Approximate values from a learned model for materials that may not exist.

Calculations on Sc5Ga [Cmmm] with ML-DFT-r2SCAN yield an ωp,min of 1.59 eV.